Surrogate-model predictions

The Fe interstitial adjacent to C at an interstitial site in wurtzite GaN (P63mc) was studied in estimated HSE06 (remark: shallow levels aren't counted), where its energy of the +1/0 transition above the valence band top equals 2.33 eV.

The complex formed by a nitrogen atom occupying an oxygen lattice site and a vanadium interstitial defect in cubic indium(III) oxide was studied in ML-predicted HSE06 (remark: shallow levels aren't counted), where its transition level ε(4+/5+) measured from the VBM equals 0.41 eV.

Within ML-estimated HSE06, Zr replacing a Si atom beside Ge in place of one Hf atom in hafnon (HfSiO4) (remark: shallow levels aren't counted) is found to have a transition level above valence band (0/-2) of 4.84 eV.

Within ML-HSE06, Cd on Si's site next to Zr on Si's site in β-Si3N4 (remark: shallow levels aren't counted) is found to have a transition level above valence band (-1/-2) of 1.71 eV.

The F interstitial paired with Ga occupying one P site at nearest-neighbour distance in cubic InP (F-43m) was studied in estimated HSE06 (remark: shallow levels aren't counted), where its +1/0 level, VBM-referenced equals 0.47 eV.

Within surrogate HSE06, a nearest-neighbor pair of S replacing an O atom and a S_O substitution in alpha-Al2O3 (remark: shallow levels aren't counted) is found to have a (+4/+3) level measured from the valence band maximum of 0.89 eV.

Within ML-estimated HSE06, the P-on-Ge substitution as a nearest neighbour of a single Nb atom replacing Ge in alpha-quartz GeO2 (P3121) (remark: shallow levels aren't counted) is found to have a +1/0 level relative to the VBM of 4.66 eV.

Se on the O sublattice directly beside substitutional F on the O site in rhombohedral perovskite LaAlO3 was studied in ML-predicted HSE06 (remark: shallow levels aren't counted), where its E(+5/+3) − E_VBM equals 0.5 eV.

Within estimated HSE06, a nearest-neighbor pair of substitutional W on the Al sublattice and S substituting for N in wurtzite AlN (remark: shallow levels aren't counted) is found to have a (+2/+1) level measured from the valence band maximum of 3.07 eV.

An empty Si lattice site and Sn substituting for Ge side by side in zinc-blende SiGe (F-43m) (an ordered alloy) was studied in ML-HSE06 (remark: shallow levels aren't counted), where its -1/-2 thermodynamic level (from VBM) equals 0.81 eV.

The first-neighbour pair formed by the B-on-Sn substitution and S substituting for O in litharge-type SnO was studied in ML-predicted HSE06 (remark: shallow levels aren't counted), where its energy of the 0/-1 transition above the valence band top equals 0.44 eV.

Within ML-HSE06, an extra O atom between lattice sites adjacent to one Ga atom in place of a host Zr atom in monoclinic ZrO2 (remark: shallow levels aren't counted) is found to have a 0/-1 ionization level above the VBM of 1.46 eV.

Substitutional Au on the C site with a vacancy left by a missing C atom as its nearest neighbour in 3C-SiC was studied in estimated HSE06 (remark: shallow levels aren't counted), where its ε(+2/+1) − E_V equals 0.57 eV.

A fluorine atom at an interstitial site next to interstitial nitrogen in HfO2 (Pca21) was studied in ML-estimated HSE06 (remark: shallow levels aren't counted), where its +1/0 level, VBM-referenced equals 2.14 eV.

Within ML-predicted HSE06, interstitial H next to interstitial Li in silicon (remark: shallow levels aren't counted) is found to have a (+2/0) level measured from the valence band maximum of 0.09 eV.

Within ML-HSE06, C on La's site next to Ni on La's site in A-La2O3 (remark: shallow levels aren't counted) is found to have a +3/+2 charge-state transition energy above the VBM of 0.55 eV.